Machine-learning estimates, not calculations

| Crystal | Functional | Remark | Result |
|---|---|---|---|
| rhombohedral Sb (01-15) on top of orthorhombic SrCaGe (001) | ML-estimated r2SCAN+rVV10 | this method failed a lab check: work of separation | work of separation per unit area 1 J/m^2 |
| cubic PbSe (100) on top of orthorhombic In4Se3 (010) | ML-estimated r2SCAN+rVV10 | - | work of separation per unit area 0.2 J/m^2 |
| enargite-type Cu3PSe4 (110) on top of rhombohedral MgCN2 (01-12) | ML-estimated r2SCAN+rVV10 | - | work of separation per unit area 0.3 J/m^2 |
| trigonal Tm2O2S (01-11) on top of pyroxene-type BiGaO3 (001) | ML-estimated r2SCAN+rVV10 | - | work of separation per unit area 1 J/m^2 |
| rutile IrO2 (110) on top of cubic ScPd3 (100) | ML-estimated r2SCAN+rVV10 | - | work of separation per unit area 3.8 J/m^2 |
| cubic PbSe (110) on top of tetragonal Ba3SiO5 (112) | ML-estimated r2SCAN+rVV10 | - | work of separation per unit area 0.7 J/m^2 |
| In (101) on top of OsO2 (110) | ML-estimated r2SCAN+rVV10 | this method has passed no lab check, and failed one on pairs that react | interface separation energy 1.7 J/m^2 |
| cubic TiN (100) on top of hexagonal LaCu2 (10-11) | ML-estimated r2SCAN+rVV10 | - | work of separation per unit area 1.6 J/m^2 |
| monoclinic CuNbO3 (110) on top of fluorite CaF2 (110) | ML-estimated r2SCAN+rVV10 | - | work of separation per unit area 0.7 J/m^2 |
| B27-TiB (001) on top of tetragonal FeNi (101) | ML-estimated r2SCAN+rVV10 | - | work of separation per unit area 4.3 J/m^2 |
| fcc Ag (110) on top of rock-salt LiI (100) | ML-estimated r2SCAN+rVV10 | this method failed a lab check: work of separation | work of separation per unit area 0.5 J/m^2 |
| tetragonal NbP (001) on top of ε-Cu15Si4 (100) | ML-estimated r2SCAN+rVV10 | - | work of separation per unit area 3.9 J/m^2 |